Predictions of a model fitted to DFT for real and hypothetical materials (not first-principles results):

Compound; Method; Mass density ρm [g/cm^3]
amorphous Si81Sc13Ta6 oxide; an ML model of a learned potential; 2.61
amorphous As31Ga6Te63; an ML model of a learned potential; 5.43